Within ML-DFT (r2SCAN), the Au host with Cu solute at T = 600 K is found to have a free energy of solute segregation to grain boundaries of -0.1 eV.
Within ML-DFT (r2SCAN), the Ni host with Cd solute at T = 650 K is found to have a free energy of solute segregation to grain boundaries of -0.7 eV.